Compound  Theory  Remark  Conduction-band offset ΔEc (Si0.6Ca0.4O1.6 relative to WS2) [eV]
a-Si0.6Ca0.4O1.6/WS2 monolayer insulator-semiconductor interface  ML-r²SCAN with hybrid band edges  a learned potential made the glass; this method failed a lab check  2.75